ScTaNi₂Sn₂ (Pmn2₁, no. 31) was studied in ML-r²SCAN, where its DOS effective mass m*_DOS (holes) equals 1.8 m_0.

BaY2GeN4 (Cmcm) was studied in ML-r²SCAN, where its DOS effective mass m*_DOS (holes) equals 1.9 m_0.

Within ML-r²SCAN, YTaNb₂O₆ (Cmcm, no. 63) is found to have a DOS effective mass m*_DOS (holes) of 1.5 m_0.

LiTlMgCl₆ (P4₂nm, no. 102) was studied in ML-r²SCAN, where its DOS effective mass m*_DOS (holes) equals 6 m_0.

RbDy₂Li₃Te₅ (Cmcm, no. 63) was studied in ML-r2SCAN+rVV10, where its DOS effective mass m*_DOS (holes) equals 0.7 m_0.

Within ML-r2SCAN+rVV10, Sr2Ti2O5Cl2 (I4/mmm) is found to have a DOS effective mass m*_DOS (holes) of 4 m_0.

Within ML-r²SCAN, Cs₄AgF₅ (P6₃/mmc, no. 194) is found to have a DOS effective mass m*_DOS (holes) of 24 m_0.

Within ML-r²SCAN, CaSnO3 (Cmcm) is found to have a DOS effective mass m*_DOS (holes) of 6 m_0.